Fr2NaAcCl6 (Fm-3m, No. 225) by ML-r2SCAN+rVV10 => effective mass of electrons 0.38 m_e
FrNiI3 (P63/mmc) by ML-r2SCAN+U+rVV10 => effective mass of electrons 4.9 m_e
LaBN2 (I4/mmm) by ML-r2SCAN+rVV10 => effective mass of electrons 0.56 m_e
CaVO(AsO4) (Cm, No. 8) by ML-DFT (r2SCAN) => effective mass of electrons 2.49 m_e
K7Y9Mn7CdSe25 (P21/c, No. 14) by ML-r2SCAN+rVV10 => effective mass of electrons 1.45 m_e
Li4PoGeO6 (C2) by ML-DFT (r2SCAN) => effective mass of electrons 1.03 m_e
P11H9N3 (P-1, No. 2) by ML-r2SCAN+rVV10 => effective mass of electrons 2.28 m_e
Ca6SiO8 (Fm-3m, No. 225) by ML-DFT (r2SCAN) => effective mass of electrons 0.52 m_e